Rough figures, taken from calculations and perturbed at random

{"compound": "monoclinic hafnium oxide", "space_group": "P21/c, #14", "system": "H–O defect pair (H(i)–O(i))", "method": "approximate HSE06", "E(+/-) - E_VBM [eV]": 1.96}
{"compound": "wurtzite gallium nitride", "space_group": "P63mc, #186", "system": "C–vacancy defect pair (C(Ga)–v(Ga))", "method": "approximate HSE06", "E_CBM - E(0/-) [eV]": 2.06}
{"compound": "ordered Hf0.5Zr0.5O2", "space_group": "Pc, #7", "system": "La–N defect pair (La(Hf)–N(O)), an ordered alloy", "method": "approximate HSE06", "binding energy for neutral pair from neutral constituents (energy released on pairing) [eV]": 1.74}
{"compound": "monoclinic zirconia", "space_group": "P21/c, #14", "system": "Al–Mg defect pair (Al(Zr)–Mg(Zr))", "method": "approximate HSE06", "remark": "the host may rearrange around Al_Zr–Mg_Zr(+1); the host may rearrange around Mg_Zr(+1)", "binding energy for Al(Zr)^{×} + Mg(Zr)^{•} → (Al(Zr)–Mg(Zr))^{•} (energy released on pairing) [eV]": 1.12}
{"compound": "bcc tungsten", "space_group": "Im-3m, #229", "system": "vacancy-assisted diffusion of substitutional Ga on W sites", "method": "approximate r2SCAN", "migration barrier in all three dimensions [eV]": 2.33}
{"compound": "β-gallium oxide", "space_group": "C2/m, #12", "system": "Fe–N defect pair (Fe(Ga)–N(O))", "method": "approximate HSE06", "binding energy for neutral pair from neutral constituents (energy released on pairing) [eV]": 0.19}
{"compound": "cubic gallium phosphide", "system": "Te–vacancy defect pair (Te(P)–v(P))", "method": "approximate HSE06", "remark": "Te_P–v_P can rearrange into a lower defect; v_P can rearrange into a lower defect", "binding energy for neutral pair from neutral constituents (energy released on pairing) [eV]": 1.84}
{"compound": "antiferrodistortive strontium titanate", "system": "La–Mg defect pair (La(Sr)–Mg(Ti))", "method": "approximate HSE06", "remark": "sensitive to the host's soft mode; the perfect host can distort, which the reference lacks; the host may rearrange around La_Sr–Mg_Ti(+1)", "E(+/-) - E_VBM [eV]": 0.88}
{"compound": "cubic yttrium oxide", "space_group": "Ia-3, #206", "system": "F–vacancy defect pair (F(O)–v(Y))", "method": "approximate HSE06", "remark": "the host may rearrange around F_O–v_Y(+1)", "binding energy for F(O)^{•} + v(Y)^{×} → (F(O)–v(Y))^{•} (energy released on pairing) [eV]": 1.06}
{"compound": "ordered crystalline IGZO", "space_group": "P2/m, #10", "system": "Mn interstitial migration, +3 charge state, unpaired electrons: 4", "method": "approximate HSE06", "remark": "In r2SCAN a form with the displaced host atom further from the guest, or the host further rearranged, lies up to 0.1 eV below the lowest compact form", "migration energy (E_m) parallel to [0 1 0] [eV]": 1.43}
{"compound": "α-alumina", "space_group": "R-3c, #167", "system": "La–Ti defect pair (La(Al)–Ti(Al))", "method": "approximate HSE06", "binding energy for La(Al)^{••} + Ti(Al)^{•} → (La(Al)–Ti(Al))^{•••} (energy released on pairing) [eV]": -0.51}
{"compound": "sinoite (disilicon dinitride oxide)", "system": "missing N atom", "method": "approximate HSE06", "remark": "v_N(+3) can rearrange into a lower defect; v_N can rearrange into a lower defect", "E(3+/+) - E_VBM [eV]": 0.15}